Predictions of a model fitted to DFT for real and hypothetical materials (not first-principles results):

We ran an ML model of a dielectric-dependent hybrid + spin-orbit coupling on the junction between Ag0.5K0.5NbO3 and LaSc0.25Ga0.75O3 (substrate: GdScO3(001)) (remark: this method failed a lab check) and found that its conduction band discontinuity ΔE_c (positive if higher in LaGa0.75Sc0.25O3) is 3.31 eV.